Predictions of a model fitted to DFT.

Q: What does ML-DFT (r2SCAN) give for a neutral Mg monovacancy (V_Mg) in Y27MgB53 in P-6m2 (Mg-rich)?
A: The E_f is 1.8 eV.

Task: estimate the ML-r2SCAN+rVV10 result for a neutral Ca monovacancy (V_Ca) in CaSb2F12 in P-1 (Ca-rich).
Answer: E_f 15.8 eV

Task: estimate the ML-DFT (r2SCAN) result for a neutral O monovacancy (V_O) in C10H19N2O5P in P-1 (O-rich).
Answer: E_f 3.1 eV

Task: estimate the ML-DFT (r2SCAN) result for a neutral O monovacancy (V_O) in Na5CoO2S in P4/mmm (O-rich).
Answer: E_f 5.4 eV

Task: estimate the ML-DFT (r2SCAN) result for a neutral Mg monovacancy (V_Mg) in MgP2 in P21/c (Mg-rich).
Answer: E_f 3.8 eV

Q: What does ML-r2SCAN+rVV10 give for a neutral Ga monovacancy (V_Ga) in ordered GaSb0.5P0.5 in I-42d (Ga-rich)?
A: The E_f is 3.1 eV.

Task: estimate the ML-r2SCAN+rVV10 result for a neutral Te vacancy in PbSn3Te4 in Pm-3m (Te-rich).
Answer: E_f 2.2 eV

Task: estimate the ML-DFT (r2SCAN) result for a neutral O monovacancy (V_O) in DyCuW2O8 in P-1 (O-rich).
Answer: E_f 4.8 eV

Task: estimate the ML-DFT (r2SCAN) result for a neutral Se monovacancy (V_Se) in SrTiPt4Se10O in P-1 (Se-rich).
Answer: E_f 1.4 eV

Task: estimate the ML-DFT (r2SCAN) result for a neutral Rh vacancy in ThRh5As2 in Immm (Rh-rich).
Answer: E_f 0.8 eV

Task: estimate the ML-DFT (r2SCAN) result for a neutral Ba vacancy in Ba2Cd3AgSbPt4 in P4/mmm (Ba-rich).
Answer: E_f 3.7 eV

Q: What does ML-DFT (r2SCAN) give for a neutral Ba monovacancy (V_Ba) in BaW2Ge2 in I4/mmm (Ba-rich)?
A: The E_f is 3.0 eV.

Task: estimate the ML-DFT (r2SCAN) result for a neutral Ca vacancy in Ca5(BO3)3F in Pnma (Ca-rich).
Answer: E_f 9.8 eV

Task: estimate the ML-DFT (r2SCAN) result for a neutral N monovacancy (V_N) in Sb2B3N3Te2S in P321 (N-rich).
Answer: E_f 7.0 eV

Q: What does ML-DFT (r2SCAN) give for a neutral C monovacancy (V_C) in Gd3CuC in Pm-3m (C-rich)?
A: The E_f is 0.6 eV.

Q: What does ML-DFT (r2SCAN) give for a neutral Ba vacancy in BaFe2Ge2 in I4/mmm (Ba-rich)?
A: The E_f is 3.4 eV.

Task: estimate the ML-DFT (r2SCAN) result for a neutral Au vacancy in CrAuAg in Imm2 (Au-rich).
Answer: E_f 1.4 eV

Task: estimate the ML-r2SCAN+rVV10 result for a neutral S monovacancy (V_S) in KCu7As6S10 in P21 (S-rich).
Answer: E_f 1.5 eV

Q: What does ML-DFT (r2SCAN) give for a neutral Cl monovacancy (V_Cl) in SmWO4Cl in C2/m (Cl-rich)?
A: The E_f is 3.7 eV.

Task: estimate the ML-DFT (r2SCAN) result for a neutral O vacancy in Ti3NiO in Cmcm (O-rich).
Answer: E_f 6.1 eV

Q: What does ML-DFT (r2SCAN) give for a neutral S vacancy in Ti3IrS6 in R-3 (S-rich)?
A: The E_f is 2.6 eV.

Task: estimate the ML-DFT (r2SCAN) result for a neutral S monovacancy (V_S) in Zn2SiS4 in I-42m (S-rich).
Answer: E_f 3.2 eV

Q: What does ML-DFT (r2SCAN) give for a neutral N monovacancy (V_N) in YTa3N6 in Ia-3 (N-rich)?
A: The E_f is 1.8 eV.

Q: What does ML-DFT (r2SCAN) give for a neutral U monovacancy (V_U) in Ba2NiUO6 in Fm-3m (U-rich)?
A: The E_f is 15.0 eV.

Q: What does ML-r2SCAN+rVV10 give for a neutral K monovacancy (v_K) in K6V3Ag3Se8S4 in P1 (K-rich)?
A: The E_f is 3.4 eV.

Task: estimate the ML-DFT (r2SCAN) result for a neutral Ag monovacancy (V_Ag) in AgScSnS3 in Pnma (Ag-rich).
Answer: E_f 0.6 eV

Task: estimate the ML-DFT (r2SCAN) result for a neutral Cu monovacancy (V_Cu) in AlCu in P63/mmc (Cu-rich).
Answer: E_f 0.9 eV

Task: estimate the ML-DFT (r2SCAN) result for a neutral Ba monovacancy (V_Ba) in BaCa2La4Cu3Ni3Pd in P-1 (Ba-rich).
Answer: E_f 1.6 eV

Q: What does ML-DFT (r2SCAN) give for a neutral Rh vacancy in W3Rh in Pm-3n (Rh-rich)?
A: The E_f is 3.3 eV.

Task: estimate the ML-DFT (r2SCAN) result for a neutral O monovacancy (V_O) in Mg5Co2O8 in Immm (O-rich).
Answer: E_f 4.2 eV

Task: estimate the ML-r2SCAN+rVV10 result for a neutral Sn vacancy in Ba6Sn8Ge3P9 in P21/m (Sn-rich).
Answer: E_f 0.7 eV

Q: What does ML-DFT (r2SCAN) give for a neutral C monovacancy (V_C) in Al3Ga2PC3 in Cmcm (C-rich)?
A: The E_f is 1.8 eV.